# Surrogate-model predictions for materials that may not exist (not simulated directly)

We ran ML-HSE06 on Sr$_2$Cd$_3$F$_{10}$ (space group C2/m) and found that its electronic part of the relative permittivity (ε$_{el}$) is 2.33. When HfGeO$_4$(112) covered by InSb(110) is calculated with ML-r2SCAN+rVV10 (remark: this method failed a lab check), the work per unit area to separate the interface into two free surfaces is 1.00 J m-2. We ran ML-r²SCAN on the dilute limit of Si doping in bcc Mo and found that its solution energy E$_{sol}$ (elemental solute reference) is -0.54 eV. When InAs0.5625P0.4375/In0.3125Al0.6875As0.875Sb0.125 on InP(001) is calculated with ML-HSE06+SOC (remark: this method failed a lab check), the barrier height for holes going from InAs$_{0.5625}$P$_{0.4375}$ to In$_{0.3125}$Al$_{0.6875}$As$_{0.875}$Sb$_{0.125}$ is 0.06 eV.